Estimated by a model fitted to DFT

a NbN(10-12) [P-6m2]/NaBr(100) [Fm-3m] junction was studied in ML-predicted r2SCAN+rVV10 (remark: this method failed a lab check: work of separation), where its work of separation W$_{sep}$ equals 0.98 J/m². Fd-3m LuIr2(110) on Fd-3m YPt2(110) was studied in ML-predicted r2SCAN+rVV10, where its work of separation W$_{sep}$ equals 4.69 J/m². Fm-3m CaF2(111) on R-3 MgPSe3(0001) was studied in ML-predicted r2SCAN+rVV10, where its work of separation W$_{sep}$ equals 0.32 J/m². a Mo$_2$N(101) [I4$_1$/amd]/TiIr$_3$(100) [Pm-3m] junction was studied in ML-predicted r2SCAN+rVV10, where its work of separation W$_{sep}$ equals 5.76 J/m². a TiN(100) [Fm-3m]/CaNb$_2$O$_4$(100) [Pbcm] junction was studied in ML-predicted r2SCAN+rVV10 (remark: this method failed a lab check: work of separation), where its work of separation W$_{sep}$ equals 1.42 J/m². Within ML-predicted r2SCAN+rVV10, a MoO$_2$(100) [P2$_1$/c]/Zn$_2$PN$_3$(100) [Cmc2$_1$] junction (remark: this method failed a lab check: work of separation) is found to have a work of separation W$_{sep}$ of 2.17 J/m². Within ML-predicted r2SCAN+rVV10, WO$_3$(010) (monoclinic tungsten trioxide type) with an AgMg(110) overlayer (remark: this method failed a lab check: a work of adhesion's change between two substrates) is found to have a work of separation W$_{sep}$ of 1.28 J/m². Cmc21 MoP2(111) on Fm-3m Rb2PtCl6(110) was studied in ML-predicted r2SCAN+rVV10 (remark: this method failed a lab check: work of separation), where its work of separation W$_{sep}$ equals 0.41 J/m². Im-3m Ta(111) on Cmcm CaAg(001) was studied in ML-predicted r2SCAN+rVV10, where its work of separation W$_{sep}$ equals 2.19 J/m². Immm Na2PtO2(010) on Fm-3m CaS(100) was studied in ML-predicted r2SCAN+rVV10, where its work of separation W$_{sep}$ equals 0.74 J/m². P-3m1 Nd2O2Se(0001) on Pnnm Bi2O2S(021) was studied in ML-predicted r2SCAN+rVV10, where its work of separation W$_{sep}$ equals 0.79 J/m². Within ML-predicted r2SCAN+rVV10, I-42d AgGaS2(101) on Fm-3m GeTe(100) is found to have a work of separation W$_{sep}$ of 0.51 J/m². Within ML-predicted r2SCAN+rVV10, a NdB$_6$(111) [Pm-3m]/InF$_3$(01-12) [R-3c] junction (remark: this method failed a lab check: work of separation) is found to have a work of separation W$_{sep}$ of 1.06 J/m². Within ML-predicted r2SCAN+rVV10, a Ni$_2$Si(100) [Pnma]/RbTmO$_2$(10-14) [R-3m] junction (remark: this method failed a lab check: work of separation) is found to have a work of separation W$_{sep}$ of 1.68 J/m². a TiAlN$_2$(110) [P4/mmm] [rock salt (100)]/MnAl(001) [P4/mmm] junction was studied in ML-predicted r2SCAN+rVV10, where its work of separation W$_{sep}$ equals 2.28 J/m². a LaZn$_5$(11-21) [P6/mmm]/TiC(100) [Fm-3m] junction was studied in ML-predicted r2SCAN+rVV10, where its work of separation W$_{sep}$ equals 2.15 J/m². ZnO(11−20) (wurtzite type) with a Ca(001) overlayer was studied in ML-predicted r2SCAN+rVV10 (remark: this method failed a lab check: a work of adhesion's change between two substrates), where its work of separation W$_{sep}$ equals 1.81 J/m². Within ML-predicted r2SCAN+rVV10, Pm-3m TbMg(100) on P21/c LaTaO4(001) (remark: this method failed a lab check: work of separation) is found to have a work of separation W$_{sep}$ of 1.89 J/m². Within ML-predicted r2SCAN+rVV10, NaTaO$_3$(001) (orthorhombic perovskite type) with a Li(110) overlayer (remark: this method failed a lab check: a work of adhesion's change between two substrates) is found to have a work of separation W$_{sep}$ of 1.39 J/m². Within ML-predicted r2SCAN+rVV10, a NdS(100) [Fm-3m]/YMg(110) [Pm-3m] junction is found to have a work of separation W$_{sep}$ of 1.19 J/m². Within ML-predicted r2SCAN+rVV10, Pm-3m YPd3(111) on P-62m Pd2Si(11-21) is found to have a work of separation W$_{sep}$ of 3.19 J/m². Within ML-predicted r2SCAN+rVV10, a MgB$_2$(10-10) [P6/mmm]/Ti$_3$AlC(111) [Pm-3m] junction is found to have a work of separation W$_{sep}$ of 5.37 J/m². Within ML-predicted r2SCAN+rVV10, a Ta$_2$GaC(0001) [P6$_3$/mmc]/Li$_2$Se(110) [Fm-3m] junction (remark: this method failed a lab check: work of separation) is found to have a work of separation W$_{sep}$ of 1.46 J/m². a RuB$_2$(100) [Pmmn]/BiF$_3$(010) [Pnma] junction was studied in ML-predicted r2SCAN+rVV10 (remark: this method failed a lab check: work of separation), where its work of separation W$_{sep}$ equals 1.08 J/m². Within ML-predicted r2SCAN+rVV10, a Tc(10-10) [P6$_3$/mmc]/La(110) [Fm-3m] junction is found to have a work of separation W$_{sep}$ of 3.33 J/m². a FeCo(110) [Pm-3m]/Ba$_2$ZnN$_2$(101) [I4/mmm] junction was studied in ML-predicted r2SCAN+rVV10 (remark: this method failed a lab check: work of separation), where its work of separation W$_{sep}$ equals 0.75 J/m². Within ML-predicted r2SCAN+rVV10, a Hf$_2$Ge(211) [I4/mcm]/PdGa(110) [P2$_1$3] junction is found to have a work of separation W$_{sep}$ of 2.89 J/m². Within ML-predicted r2SCAN+rVV10, a NbP(101) [I4$_1$md]/Cu(111) [Fm-3m] junction is found to have a work of separation W$_{sep}$ of 2.96 J/m². Within ML-predicted r2SCAN+rVV10, BaO-terminated BaTiO$_3$(001) (cubic perovskite type) with a Re(0001) overlayer (remark: this method failed a lab check: a work of adhesion's change between two substrates) is found to have a work of separation W$_{sep}$ of 0.77 J/m². an YGe(001) [Cmcm]/Bi$_2$O$_2$Se(112) [I4/mmm] junction was studied in ML-predicted r2SCAN+rVV10 (remark: this method failed a lab check: work of separation), where its work of separation W$_{sep}$ equals 1.95 J/m². an YSi$_2$(10-11) [P6/mmm]/Hf$_5$Si$_3$(10-10) [P6$_3$/mcm] junction was studied in ML-predicted r2SCAN+rVV10, where its work of separation W$_{sep}$ equals 3.05 J/m². Pm-3m TmTl(100) on Pnma NiSi(001) was studied in ML-predicted r2SCAN+rVV10, where its work of separation W$_{sep}$ equals 3.5 J/m².